triclinic Hf7P6Br6Cl4 [P1, triclinic]
functional: ML-r2SCAN
formation energy: -1.57 eV per atom

amorphous 31.5B2O3–33.6HfO2–26.6SiO2–8.4Sc2O3 (mol%)
functional: ML-r2SCAN+rVV10
remark: a learned potential made the glass
density: 4.19 g/cm³

amorphous Si0.85La0.15O1.497N0.285
functional: ML-HSE06
remark: a learned potential made the glass
estimated gap with tail states: 4.78 eV

hexagonal Ca3Ta2VCl3O9 [P-6m2, hexagonal]
functional: ML-r2SCAN
estimated band gap: 2.16 eV

Mg2CdTe2I2 [R-3m], interstitial H
functional: an ML model of the study of a defect (r2SCAN+rVV10, against HSE06's band edges)
remark: further charges may be stable
defect's formation energy in mid-gap, under the growth that favours it: 1.86 eV

tetragonal LaY3PaBi3O16(100) slab [I4_1/amd, tetragonal]
functional: ML-r2SCAN
surface energy: 1.08 J/m²

(Ce,Be)Ox-inserted amorphous SiO2/HfO2 (inserted cations: 75% Ce, 25% Be)
functional: ML-r2SCAN
remark: a learned potential made the glass; this method failed a lab check; the HfO2 is largely crystalline
threshold shift: -0.424 V

Cu5Al6 [P-3m1]
functional: ML-r2SCAN
bulk modulus: 122 GPa